Estimates for ideal, clean interfaces

ML-predicted r2SCAN+rVV10 gives Pm-3m ScPt(111) on P-3m1 PdTe2(0001) a work of separation W_sep of 2.1 J m⁻².
ML-predicted r2SCAN+rVV10 gives P2_1/m PbTi3O7(001) covered by P-6m2 NbN(10-11) (remark: this method failed a lab check: work of separation) a work of separation W_sep of 2.8 J m⁻².
ML-predicted r2SCAN+rVV10 predicts that Pmc2_1 AlInN2(100) [wurtzite (11-20)] covered by P6_3mc ZnO(11-20) has a work of separation W_sep of 3.7 J m⁻².
ML-predicted r2SCAN+rVV10 gives P6_3/mmc Mo2GaC(0001) covered by Pm-3m TmIn3(100) a work of separation W_sep of 3.5 J m⁻².